Formula & Theory & Remark & Valence offset (film less substrate) [eV] \\
\hline
Si2CN4(100) on a CuInSe2(101) substrate, coincidence cell 2 & ML-r2SCAN+rVV10 with HSE06 band edges & - & -1.76 \\
BiGaO3(001) on a ZrS2(0001) substrate & ML-r2SCAN+rVV10 with HSE06 band edges & - & -0.55 \\
AlInP2(001) [zincblende (100)] on a hexagonal Si3N4(10-10) substrate, coincidence cell 2 & ML-r2SCAN+rVV10 with HSE06 band edges & - & 0.99 \\
Pnma BiCuS2(001) on Fm-3m Mg2Si(111) & ML-r2SCAN+rVV10 with HSE06 band edges & - & -1.17 \\
NaI(100) on a BAs(110) substrate & ML-r2SCAN+rVV10 with HSE06 band edges & - & -1.41 \\
Ag2ZnSiS4(010) on a Ge(100) substrate, coincidence cell 2 & ML-r2SCAN+rVV10 with HSE06 band edges & - & -1.80 \\
SrBr2(001) on an Ag2GeS3(010) substrate & ML-r2SCAN+rVV10 with HSE06 band edges & - & -1.49 \\
ScAlN2(100) [wurtzite (11-20)] on a ZnSnP2(110) substrate & ML-r2SCAN+rVV10 with HSE06 band edges & - & -1.14 \\
Fm-3m MgO(100) on P4/mbm RbAlF4(001) & ML-r2SCAN+rVV10 with HSE06 band edges & - & 1.18 \\
rhombohedral Al2O3(01-12) on a GdTaO4(010) substrate & ML-r2SCAN+rVV10 with HSE06 band edges & 4f levels left out & 0.61 \\
I41/amd YVO4(100) on Fm-3m SrS(100) & ML-r2SCAN+rVV10 with HSE06 band edges & - & -2.87 \\
SrMg2Sb2(0001) on a hexagonal CdSe(10-10) substrate & ML-r2SCAN+rVV10 with HSE06 band edges & - & 0.99 \\